Neural-network predictions for known or invented materials (not simulated directly).

ML-HSE06 + spin-orbit coupling run on In0.5625Al0.4375As0.0625P0.9375/GaAsSb (25% Sb) heterojunction, strained to Ge (110) (remark: this method failed a lab check) finished: ΔEc (second layer relative to the first layer) = -0.08 eV
ML-HSE06 + spin-orbit coupling run on InAlP (81.25% In)/InGaAs (62.5% In) heterojunction, strained to InP (110) (remark: this method failed a lab check) finished: ΔEc (second layer relative to the first layer) = -0.52 eV
ML-HSE06 + spin-orbit coupling run on GaSb/InAlAs (93.75% In) heterojunction, strained to GaAs (001) (remark: this method failed a lab check) finished: ΔEc (second layer relative to the first layer) = -0.64 eV
ML-HSE06 + spin-orbit coupling run on Cd0.125Zn0.875O/GaN on Al0.625Ga0.375N(10−10) (remark: this method failed a lab check) finished: ΔEc (second layer relative to the first layer) = 0.70 eV
ML-HSE06 + spin-orbit coupling run on GaAs/InAlP (50% In) heterojunction, strained to GaAs0.625P0.375 (110) (remark: this method failed a lab check) finished: ΔEc (second layer relative to the first layer) = -0.16 eV
ML-HSE06 + spin-orbit coupling run on InP0.0625Sb0.9375/Cd0.6875Mg0.3125S0.25Te0.75 on Cd0.8125Mg0.1875Te(001) (remark: this method failed a lab check) finished: ΔEc (second layer relative to the first layer) = 0.48 eV
ML-HSE06 + spin-orbit coupling run on In0.25Ga0.75As/In0.25Al0.75As on InP(001) (remark: this method failed a lab check) finished: ΔEc (second layer relative to the first layer) = 0.75 eV
ML-HSE06 + spin-orbit coupling run on SiGe (18.75% Ge)/SiGe (50% Ge) heterojunction, strained to Ge (001) (remark: this method failed a lab check) finished: ΔEc (second layer relative to the first layer) = 0.29 eV
ML-HSE06 + spin-orbit coupling run on SiGe (96.875% Ge)/Ge heterojunction, strained to Ge (110) (remark: this method failed a lab check) finished: ΔEc (second layer relative to the first layer) = 0.01 eV
ML-HSE06 + spin-orbit coupling run on ZnSeTe (56.25% Te)/In0.375Ga0.625As0.3125P0.6875 heterojunction, strained to Zn0.52Cd0.48Se (001) (remark: this method failed a lab check) finished: ΔEc (second layer relative to the first layer) = -0.56 eV
ML-HSE06 + spin-orbit coupling run on Al0.1875Ga0.8125As/Al0.0625Ga0.9375As0.75Sb0.25 on Ge(110) (remark: this method failed a lab check) finished: ΔEc (second layer relative to the first layer) = -0.03 eV
ML-HSE06 + spin-orbit coupling run on Ge0.96875Si0.03125/AlP0.75Sb0.25 on GaAs(001) (remark: this method failed a lab check) finished: ΔEc (second layer relative to the first layer) = -0.26 eV
ML-HSE06 + spin-orbit coupling run on In0.9375Ga0.0625As/Al0.75Ga0.25Sb on GaSb(110) (remark: this method failed a lab check) finished: ΔEc (second layer relative to the first layer) = 1.45 eV
ML-HSE06 + spin-orbit coupling run on GaAsP (18.75% P)/AlAsP (37.5% P) heterojunction, strained to GaAs (001) (remark: this method failed a lab check) finished: ΔEc (second layer relative to the first layer) = -0.19 eV
ML-HSE06 + spin-orbit coupling run on In0.125Al0.375Ga0.5N/AlGaN (87.5% Al) heterojunction, strained to GaN (0001) (remark: this method failed a lab check) finished: ΔEc (second layer relative to the first layer) = 1.10 eV
ML-HSE06 + spin-orbit coupling run on In0.125Ga0.875As0.8125P0.1875/HgMgS (18.75% Hg) heterojunction, strained to GaAs (001) (remark: this method failed a lab check) finished: ΔEc (second layer relative to the first layer) = -0.04 eV